Predictions of a model fitted to DFT for known or invented materials (not simulated directly).

With ML-r²SCAN, we obtain for LuTlO2 [R-3m, rhombohedral] (T = 300 K) a frequency below which heat is carried (50%) of 72 cm-1. With ML-r²SCAN, we obtain for K2Hf3O6(O2) [P21/m] (at 300 K) a frequency below which heat is carried (50%) of 48 cm-1. With ML-r²SCAN, we obtain for Mg7Be2Ge15O39 [Cm] (at 300 K) a frequency below which heat is carried (50%) of 74 cm-1. With ML-r2SCAN+rVV10, we obtain for Ba2SiS2Se2 [P21/m, monoclinic] (T = 300 K) a frequency below which heat is carried (50%) of 34 cm-1.